Estimates, from a fitted model

ML-estimated forbidden gap [eV]:
Rb2Ho3TeI15 is 2.00
KGdZnTe3 is 1.98
GeCI3O2F5 is 2.36
V6Fe3AgO20 is 1.65
CsK0.21Tl0.63Cl3 is 3.17
Pd2CaO2 is 1.05
MgP2 is 2.12
I-42d AgAl0.36Ga0.64Te2 is 1.59
CaLa1.5BeB0.5O5 is 5.79
Ca0.6Sr2.4Sc2Si3O12 is 6.05
Pb0.7Mg0.3Se is 0.86
Na3BTe3 is 2.36
RbLi3EuNbS6 is 1.79
LiMgP0.88V0.12O4 is 4.27
Pbcn Ba3Gd2(AsS4)4 is 2.54
ZnW0.3Mo0.7O4 is 3.48
LuAgTe2 is 1.20
Dy4GaSbSe9 is 1.48
ICl0.3OF2.7 is 4.14
CuZn2FeTe4 is 1.03
Ta2GeO6 is 2.94
PSe4Yb is 1.51
Cd3AsSe4I is 2.14
Cs0.92Rb0.08LiMoO4 is 4.29